Predictions of a model fitted to DFT for possibly hypothetical materials:

| Crystal | Space group | System | Functional | Remark | Result |
|---|---|---|---|---|---|
| C14H18O4 | P21 | - | ML-r²SCAN | - | electronic part of the polarisability (αel) 14.1 Å³ per formula unit |
| antimony tritelluride | R-3m | - | ML-r2SCAN+rVV10 | - | ab-plane hole mass 0.116 m_0 |
| Ni3HgO4 | P42/nmc | - | ML-r2SCAN+U | - | elastic constant C11 256 GPa |
| Nb5NiHf2 | Pbam | - | ML-r²SCAN | - | reflectance dip wavelength 431 nm |
| AlH2SBr3 | P21 | - | ML-r2SCAN+rVV10 and r2SCAN | - | polaronic hole mass 5.0 m_0 |
| CoNa2Br4 | P2/m | - | ML-r2SCAN+U shifted to the HSE06 gap | - | predicted E_onset − Eg 0.273 eV |
| MoCsTe2Se2 | P-6m2 | 300 K | ML-r2SCAN+rVV10 | - | κL at 100 nm grain size 1.16 W/m·K |
| scheelite erbium vanadate | - | Co interstitial defect (Co_i) | ML-r2SCAN, against HSE06's band edges | 4f levels left out | distance of the deepest charge transition level from the closer band edge 1.99 eV |
| melilite-type CuBa2Ge2O7 | - | - | ML-r2SCAN shifted to the HSE06 gap | - | static refractive index n(0) 1.73 |
| NbMgCl3O2 | C2/c | - | ML-r²SCAN | - | high-frequency edge of the phonon DOS 913 cm-1 |
| CdCs2GeTe4 | I-42m | - | ML-r2SCAN+rVV10 | - | SOC-corrected formation energy -0.74 eV atom⁻¹ |
| SnCuAs4O12 | P1 | - | ML-r²SCAN | - | conduction-band density-of-states effective mass 8.8 m_0 |
| ordered ZnTe0.25Se0.5S0.25 | I-42m | Al replacing Zn (AlZn), growth conditions giving the lowest defect formation energy | ML-r2SCAN+rVV10 with HSE06 band edges | further charges may be stable | formation energy (charge +1, Fermi level at VBM) -1.11 eV |
| V2AlSe4 | C2/m | - | ML-r2SCAN+rVV10 | - | cohesive energy 4.44 eV atom⁻¹ |
| YMg2SbN4 | Pmn21 | Al replacing Mg (AlMg) | ML-HSE06 | further charges may be stable | trap depth Ec − Et (+1/0) 0.02 eV |
| Si3Pd6PtW8 | P6/mmm | - | ML-r²SCAN | - | elastic constant C11 410 GPa |
| Pt2Hf | F-43m | - | ML-r²SCAN | - | atomisation energy per atom including spin-orbit effects 6.47 eV atom⁻¹ |
| As2SeO2 | P21/c | - | ML-r2SCAN+rVV10 and r2SCAN | - | electron-polaron mass m_pol 0.78 m_0 |
| La2GeO4Se | Pbcm | - | ML-r²SCAN | - | Froehlich coupling parameter of the electron polaron 4.5 |
| Ba24UAsSe15S7 | C2/c | - | ML-r²SCAN | - | elastic constant C66 22.5 GPa |
| WFeCl6 | C2/c | - | ML-r2SCAN+U+rVV10 shifted to the HSE06 gap | - | birefringence at 589 nm 0.32 |
| AgSbSe2 | C2/c | As on Se's site, in the growth that favours it most | ML-r2SCAN with HSE06 band edges | further charges may be stable | formation energy (charge -1, Fermi level at VBM) 1.17 eV |
| diamond-type C(110) covered by CuAu(101) | - | - | ML-r2SCAN+rVV10 | this method failed a lab check | adhesion energy Wad (capped at twice the metal's surface energy) 2.48 J m⁻² |
| Zn4Sr2Ba | Immm | - | ML-r²SCAN | - | imaginary part of the interband dielectric function at 2 eV 7.5 |
| manganese(II) hydride | R-3m | - | ML-r2SCAN+rVV10 and r2SCAN | - | electron-polaron mass m_pol 1.05 m_0 |
| Ca3Pd4Mg2 | C2/m | - | ML-r²SCAN | - | vl 4.19 km/s |
| NiCeGeH | Pnma | - | ML-r²SCAN | - | E-modulus 140 GPa |
| Ca3Y5Se8 | R-3m | - | ML-r²SCAN | - | σ_abs/V for a small spherical nanoparticle in water at λ = 700–1350 nm 18.3 μm²/μm³ |
| TlAsO3 | R-3 | - | ML-r²SCAN | - | net spin moment 0.000 μB/atom |
| CoFeNbLiP2 | P-4m2 | - | ML-r²SCAN | - | net spin moment 0.001 μB/atom |
| Y6Sb2AsCs3 | C2/m | - | ML-r2SCAN+rVV10 | - | D(EF) with spin-orbit interaction 0.552 per eV per atom |
| Bi2SnK4Sb4 | Pbcm | - | ML-r2SCAN+rVV10 | - | atomisation energy per atom including spin-orbit effects 2.42 eV atom⁻¹ |